Estimates, from a fitted model

Columns: ML-estimated optical dielectric constant; ML-estimated Debye temperature [K]
CsFe(WO4)2 3.53 240
GdGeH7 5.7 380
Al8In3Sb5As6 10.0 290
Gd3TaO7 4.44 410
V4SnS8 12.7 350
Cu2ZnSnS1.23Se2.77 [I-4] 8.4 260
Ca2CdNAs [P21/m] 8.7 340
Rb3Cr0.8Fe0.2F6 2.08 270
NdSbO4 [C2/c] 3.94 420
BiInTeSe2 [R-3m] 16.4 160
Al0.86In0.14N 4.42 780
P2N3 4.84 790
La3ZnNdS7 6.8 290
TlGaTe1.4Se0.6 10.7 150
ErVMoO7 4.00 340
Be2GeSiAs4 10.0 430
Fe1.8Sc0.2O3 6.2 590
K4NaNi3O8 4.14 330
GdAl(BO3)2 3.21 640
La5MnPO7 5.1 340
Al0.23In0.0196Cd0.0004Ga0.75N 4.85 650
Dy10Mo3O24 4.45 410
ZrN0.94O0.06Cl 5.1 310
Na3AlAs2 6.6 270